Estimated by a model fitted to DFT

Task: estimate the surrogate r2SCAN+rVV10 result for hexagonal Ti2AlC(0001) covered by fcc Pd(100).
Answer: separation work 5.83 J/m2